Calculated results with some random noise added

approximate HSE06 run on hexagonal GaN, O-C pair (O(N)–C(N)) finished: (+/0) level relative to the valence band maximum = 0.83 eV
approximate HSE06 run on monoclinic ZrO2 (space group P21/c), Cl on O's site next to a vacancy of Zr (remark: Cl_O–v_Zr can rearrange into a lower defect; v_Zr can rearrange into a lower defect) finished: binding energy of the complex for Cl(O)^{•} + V(Zr)′′′′ → (Cl(O)–V(Zr))′′′ (positive = bound) = 2.99 eV
approximate HSE06 run on wurtzite AlN (space group P63mc, no. 186), vacancy-Zn pair (V(Al)–Zn(Al)) (remark: Zn_Al–v_Al(-4) may not be converged; Zn_Al–v_Al can rearrange into a lower defect) finished: (3-/4-) level relative to the valence band maximum = 3.64 eV
approximate HSE06 run on monoclinic ordered Hf0.5Zr0.5O2 (space group Pc, no. 7), W-N pair (W(Hf)–N(O)), an ordered alloy (remark: N_O–W_Hf(+5) may not be converged; a level of N_O–W_Hf may be missing) finished: (5+/3+) level relative to the valence band maximum = 1.04 eV
approximate HSE06 run on monoclinic HfO2 (space group P21/c), vacancy of Hf next to interstitial Li (remark: the host may rearrange around v_Hf–Li_i(+1)) finished: (+/-) level relative to the valence band maximum = 1.29 eV
approximate HSE06 run on alpha-SnO (space group P4/nmm), F on O's site next to a vacancy of Sn finished: binding energy of the complex for F(O)^{•} + V(Sn)′′ → (F(O)–V(Sn))′ (positive = bound) = 0.64 eV
approximate r2SCAN run on 4H-SiC (space group P63mc, no. 186), interstitial Fe (Fe(i)) diffusion, +2 charge state (remark: At the highest saddle the closed shell isn't the lowest electronic state; If the spin changes on the way, to 4 unpaired electrons, the barrier in r2SCAN could be as low as 2.48 eV; If the spin changes on the way, to 4 unpaired electrons, the barrier in HSE06 could be as low as 2.27 eV; If the spin changes on the way, to 2 unpaired electrons, the barrier in r2SCAN in the smaller cell could be as low as 2.63 eV) finished: E_mig within the (0 0 1) plane = 2.82 eV
approximate HSE06 run on cubic diamond (C), Sn-As pair (Sn(C)–As(C)) (remark: As_C–Sn_C(+1) may not be converged) finished: binding energy of the complex for EF = Ev + Eg/2 (positive = bound) = -2.91 eV
approximate HSE06 run on beta-Si3N4, Si-B pair (Si(N)–B(Si)) (remark: B_Si–Si_N(-2) can rearrange into a lower defect; B_Si–Si_N can rearrange into a lower defect) finished: binding energy of the complex for B(Si)′ + Si(N)′ → (B(Si)–Si(N))′′ (positive = bound) = 0.25 eV
approximate HSE06 run on Si-I, Se-Ga pair (Se(Si)–Ga(Si)) finished: (+/0) level's depth below the conduction band minimum = -0.22 eV
approximate HSE06 run on beta-Ga2O3, Ti-N pair (Ti(Ga)–N(O)) (remark: at or just beyond a band edge in HSE06) finished: (0/-) level relative to the valence band maximum = 4.13 eV
approximate HSE06 run on bixbyite In2O3 (space group Ia-3), C on O's site next to interstitial H finished: (+/-) level relative to the valence band maximum = 3.01 eV
approximate HSE06 run on C-type Y2O3, Si-Ge pair (Si(Y)–Ge(Y)) finished: binding energy of the complex for Ge(Y)^{•} + Si(Y)^{•} → (Ge(Y)–Si(Y))^{••} (positive = bound) = 0.16 eV
approximate r2SCAN run on diamond-cubic Ge (space group Fd-3m, no. 227), V(Ge)-mediated As(Ge) diffusion, -2 charge state, unpaired electrons: 1 (remark: At the lowest form or the saddle a carrier is only weakly bound, and spreads over much of the supercell; The program warned of excitonic_instability at the lowest form or on the highest hop, so an electronic state may not be the lowest) finished: three-dimensional migration energy = 0.14 eV
approximate HSE06 run on ZB GaAs, Zn-Mg pair (Zn(Ga)–Mg(Ga)) (remark: Mg_Ga–Zn_Ga(-1) may not be converged) finished: binding energy of the complex for Mg(Ga)′ + Zn(Ga)′ + h⁺ → (Mg(Ga)–Zn(Ga))′ (positive = bound) = -0.65 eV
approximate r2SCAN run on tetragonal SrTiO3 (space group I4/mcm, no. 140), interstitial Hf (Hf(i)) diffusion, +3 charge state, unpaired electrons: 1 finished: three-dimensional migration energy = 2.65 eV
approximate HSE06 run on HfSiO4 (space group I41/amd), Y on Hf's site next to a vacancy of O finished: binding energy of the complex for neutral pair from neutral constituents (positive = bound) = 3.18 eV
approximate HSE06 run on wurtzite ZnO (space group P63mc, no. 186), Ga-Ag pair (Ga(Zn)–Ag(Zn)) finished: binding energy of the complex for n-type limit, EF = Ec (positive = bound) = 0.47 eV
approximate HSE06 run on h-BN, O-C pair (O(N)–C(B)) finished: binding energy of the complex for C(B)′ + O(N)^{×} → (C(B)–O(N))′ (positive = bound) = 1.98 eV
approximate HSE06 run on cubic MgO (space group Fm-3m, no. 225), Na-F pair (Na(Mg)–F(O)) finished: binding energy of the complex for neutral pair from neutral constituents (positive = bound) = 6.78 eV
approximate r2SCAN run on rhombohedral LaAlO3 (space group R-3c, no. 167), interstitial C (C(i)) diffusion, -2 charge state finished: three-dimensional migration energy = 2.14 eV
approximate HSE06 run on zinc-blende Si0.5Ge0.5, P-B pair (P(Ge)–B(Ge)), an ordered alloy finished: binding energy of the complex for neutral pair from neutral constituents (positive = bound) = 1.47 eV
approximate HSE06 run on monoclinic InGaZnO4 (space group P2/m, no. 10), Mg-Li pair (Mg(Zn)–Li(Zn)), an ordered alloy finished: binding energy of the complex for p-type limit, EF = Ev (positive = bound) = 0.39 eV
approximate HSE06 run on zinc-blende GaP (space group F-43m), N on P's site next to interstitial H finished: binding energy of the complex for neutral pair from neutral constituents (positive = bound) = 0.78 eV
approximate HSE06 run on Si2N2O (space group Cmc21), N on O's site next to O on N's site finished: binding energy of the complex for p-type limit, EF = Ev (positive = bound) = -0.18 eV
approximate HSE06 run on α-quartz SiO2, Sn-S pair (Sn(Si)–S(O)) (remark: the host may rearrange around S_O–Sn_Si(-1)) finished: binding energy of the complex for S(O)^{×} + Sn(Si)′ → (S(O)–Sn(Si))′ (positive = bound) = 0.76 eV
approximate r2SCAN run on rock-salt TiN (space group Fm-3m, no. 225), V(Ti)-mediated W(Ti) diffusion finished: three-dimensional migration energy = 4.4 eV
approximate r2SCAN run on ZnSe (space group F-43m), Ti migration by the interstitial mechanism, zinc-blende, charge +2, unpaired electrons: 2 (remark: The search reached its limit of time before it had tried every likely hop, so a lower path is likelier than usual) finished: three-dimensional migration energy = 1.38 eV
approximate HSE06 run on alpha-Al2O3 (space group R-3c), C on O's site next to Y on Al's site (remark: C_O–Y_Al(+6) may not be converged; C_O–Y_Al(+4) may not be converged; the host may rearrange around C_O–Y_Al(+4); the host may rearrange around C_O–Y_Al(+6)) finished: (6+/4+) level relative to the valence band maximum = 1.66 eV
approximate r2SCAN run on bulk 2H-MoS2 (space group P63/mmc, no. 194), interstitial Cu (Cu(i)) diffusion, +1 charge state finished: E_mig within the (0 0 1) plane = 0.22 eV